Calculated results with some random noise added

monoclinic HfO2 in P21/c, substitutional Zr on the Hf site next to the La_Hf substitutional defect / approximate HSE06 / distance of the +1/0 level below the conduction band: 4.95 eV
wurtzite AlN, Hf substituting for Al paired with an Al vacancy / approximate HSE06 / CBM-referenced depth of ε(+2/+1): 5.32 eV